| Compound | Space group | Functional | Static dielectric constant |
|---|---|---|---|
| rhombohedral ScAlF6 | R-3, rhombohedral | ML-r²SCAN | 5.86 |
| tetragonal CaMgCl4 | I41/a, tetragonal | ML-r²SCAN | 9.4 |
| orthorhombic FeO2 | Pnnm, orthorhombic | ML-r²SCAN | 31.1 |
| CaSb2O4 | C2/m | ML-r²SCAN | 14.4 |
| tetragonal Li3Ga3Si2SnS12 | I-4, tetragonal | ML-r²SCANh | 7.9 |
| NbOCl3 | Pn-3 | ML-r²SCAN and r²SCAN+rVV10 | 7.4 |
| rhombohedral CoMnCr2O6 | R3, rhombohedral | ML-r²SCAN+U, with HSE06's ε∞ | 12.3 |
| orthorhombic Sr3Ta7O19 | C2221, orthorhombic | ML-r²SCANh | 32.0 |
| triclinic Ca3Ni3TeS5 | P-1, triclinic | ML-r²SCAN and r²SCAN+rVV10 | 16.9 |
| monoclinic CoAlO2(OH)2 | Pm, monoclinic | ML-r²SCAN+U+rVV10, with HSE06's ε∞ | 8.1 |
| monoclinic LiNi2O4 | P21/m, monoclinic | ML-r²SCAN+U and HSE06 | 11.8 |
| triclinic PbGd2(SeO3)4 | P-1, triclinic | ML-r²SCANh | 13.1 |
| CsReO4 | Pnma | ML-r²SCAN | 5.41 |
| rhombohedral Rb5K3H8 | R-3m, rhombohedral | ML-r²SCAN and r²SCAN+rVV10 | 7.6 |
| monoclinic C15H10N2O2S | Cc, monoclinic | ML-r²SCAN | 4.19 |
| triclinic Dy2Co(SeO4)2(PoO3)2 | P-1, triclinic | ML-r²SCAN+U and HSE06 | 11.1 |
| orthorhombic CaYRbTe2S | Cmcm, orthorhombic | ML-r²SCAN and r²SCAN+rVV10 | 12.7 |
| Sr2YAl2Ga3H22 | P-1 | ML-r²SCAN | 9.2 |
| orthorhombic AsSBr | Pnma, orthorhombic | ML-r²SCAN and r²SCAN+rVV10 | 42.6 |
| rhombohedral Zn2P2S6 | R3, rhombohedral | ML-r²SCAN and r²SCAN+rVV10 | 12.9 |
| monoclinic PdAlO(PO4) | P21/c, monoclinic | ML-r²SCAN+U and HSE06 | 5.14 |
| orthorhombic SrDy2S4 | Pnma, orthorhombic | ML-r²SCAN and r²SCAN+rVV10 | 15.0 |
| hexagonal K5CuAs2 | P63/mmc, hexagonal | ML-r²SCAN+rVV10 | 11.2 |
| Ca2HfTlFeO6 | P21/m | ML-r²SCAN+U, with HSE06's ε∞ | 25.4 |
| rhombohedral Sc3In7Br15 | R3, rhombohedral | ML-r²SCAN and r²SCAN+rVV10 | 20.7 |
| Li3SbS3 | Pna21 | ML-r²SCAN | 10.7 |
| MgBeS2 | I-42d | ML-r²SCAN+rVV10 and HSE06 | 6.9 |
| tetragonal KPdBiSe4 | P42/mnm, tetragonal | ML-r²SCAN and r²SCAN+rVV10 | 22.9 |
| SrGa4Ge2O11 | P-1 | ML-r²SCAN | 10.0 |
| BeTeSe4 | P2/c | ML-HSE06 | 16.6 |
| Cd2Be2SSe3 | C2 | ML-r²SCANh | 8.8 |
| ABW-type CsFeSiO4 | - | ML-r²SCAN+U and HSE06 | 7.6 |